{"formula": "interface of Ge with Zn0.8125Hg0.1875Se, coherently strained to (110)-oriented Ge", "xc": "ML-HSE06+SOC", "remark": "this method failed a lab check", "VBO (first layer relative to the second layer) [eV]": 1.17}